Estimated by a model fitted to DFT

Crystal & Functional & Interface separation energy [J m⁻²] \\
\hline
tetragonal BaNb4O6(001)/orthorhombic Ir2Si(010) interface & ML-r²SCAN+rVV10 & 1.83 \\
monoclinic Sr2B2O5(001)/cubic GaP(110) interface & ML-r²SCAN+rVV10 & 1.14 \\
Im-3m W(110) on Im-3m V(111) & ML-r²SCAN+rVV10 & 5.74 \\
CrB-type TaB(111)/tetragonal SrGa4(103) interface & ML-r²SCAN+rVV10 & 2.61 \\